Within ML-r2SCAN, orthorhombic CuNbPt2 in Pmmn is found to have an unscreened plasma frequency of 4.06 eV.
Within ML-r2SCAN, Ge5Mo2Pt4W4 in Pm is found to have an unscreened plasma frequency of 2.42 eV.
Within ML-r2SCAN, tetragonal Al9Pd2Sr in I4_1/amd is found to have an unscreened plasma frequency of 3.54 eV.
triclinic Al3MnRhSbSc in P1 was studied in an ML model of the bands' velocities (r2SCAN, with PBEsol's spin-orbit correction), where its intraband plasma energy at the r2SCAN level equals 2.04 eV.